Approximate values from a learned model for known or invented materials:

Formula	Method	Remark	Young's modulus [GPa]
non-crystalline Si29.8Sr15.4O14.2N40.5	ML-r2SCAN+rVV10	a learned potential made the glass	118
amorphous La41Zr31B28 oxide	ML-r2SCAN+rVV10	a learned potential made the glass	90
non-crystalline bismuth-germanium-silicon-selenium (33 at.% Bi, 10 at.% Ge, 38 at.% Si and 19 at.% Se)	ML-r2SCAN+rVV10	a learned potential made the glass	40.1
non-crystalline Zr29.1Hf6.8O48.7N15.4	ML-r2SCAN+rVV10	a learned potential made the glass	150